Machine-learning estimates, not calculations

ML-estimated r²SCAN+rVV10 predicts that cubic ScSb(100) covered by cubic Co2FeAl(110) has a work of interfacial separation of 2.15 J/m².